1. P4132 Nb3Al2C(100) on R3m GeTe(11-20): ML-r²SCAN+rVV10 (remark: this method failed a lab check) work of separation 2.3 J/m²
2. iridium(100) on a CdZnTe2(001) [zincblende (100)] substrate: ML-r²SCAN+rVV10 (remark: this method failed a lab check) work of separation 2.3 J/m²
3. SrHg(100) on a rhombohedral lanthanum aluminate (11-20) substrate: ML-r²SCAN+rVV10 (remark: this method failed a lab check) work of separation 1.1 J/m²
4. lead zirconate (001) on a CZTS(100) substrate: ML-r²SCAN+rVV10 (remark: this method failed a lab check) work of separation 0.5 J/m²
5. Pna21 BeSiN2(010) on C2/m Pt3Si(11-1): ML-r²SCAN+rVV10 (remark: this method failed a lab check) work of separation 2.5 J/m²
6. indium(001) on an indium(I) bromide (010) substrate: ML-r²SCAN+rVV10 (remark: this method failed a lab check) work of separation 0.4 J/m²
7. F-43m TmNiSb(110) on Cmce P(010): ML-r²SCAN+rVV10 (remark: this method failed a lab check) work of separation 1.2 J/m²
8. RbNdS2(10-14) on an yttrium nitride (100) substrate, lattice match 2: ML-r²SCAN+rVV10 (remark: this method failed a lab check) work of separation 0.6 J/m²
9. molybdenum monoboride (001) on an antimony trisulfide (100) substrate: ML-r²SCAN+rVV10 (remark: this method failed a lab check) work of separation 1.2 J/m²
10. zinc silicon nitride (010) on a tungsten trioxide (001) substrate: ML-r²SCAN+rVV10 (remark: this method failed a lab check) work of separation 0.8 J/m²
11. Fm-3m TaN(100) on P-3m1 CaMg2Sb2(0001): ML-r²SCAN+rVV10 (remark: this method failed a lab check) work of separation 1.1 J/m²
12. niobium monoxide (100) on a nickel nitride (11-21) substrate: ML-r²SCAN+rVV10 (remark: this method failed a lab check) work of separation 4.6 J/m²